# A fitted model's guesses for possibly hypothetical materials (not first-principles results)

Compound, Space group, Functional, Bulk modulus [GPa]
Ra10Y2Si10NO2, No. 146, ML-r²SCAN, 40.4
Cu3BiTe2S2, Cmm2, ML-r²SCAN, 57
Sr3YO8, P2/m, ML-r²SCAN, 87
Ta2Fe3Ga, No. 194, ML-r²SCAN, 191
C3HClS3, No. 14, ML-r2SCAN+rVV10, 12.0
TiTa2Se6, No. 12, ML-r2SCAN+rVV10, 40.2
Ca2WO5, No. 62, ML-r²SCAN, 121
SrNiFe5, No. 123, ML-r²SCAN, 83
TiNbY2, No. 12, ML-r²SCAN, 62
Yb2AlV3, No. 221, ML-r²SCAN, 62
LaIn2Sn2, No. 63, ML-r²SCAN, 53
TlSnF3, No. 161, ML-r²SCAN, 14.2
MgSc2Zr3N6, No. 187, ML-r²SCAN, 221
GaSi4C4N, No. 156, ML-r²SCAN, 228
Zr6YS2, P-62m, ML-r²SCAN, 106
K8PdI6, No. 225, ML-r2SCAN+rVV10, 12.1